Estimated by a model fitted to DFT

Formula & Case & Theory & Binding energy (positive if they attract) (Re_In(+1) + Zn_In(-1) → Re_In–Zn_In(0)) [eV] \\
\hline
InP & Re-Zn pair (ReIn–ZnIn) & ML-predicted DFT-HSE06 & 0.31 \\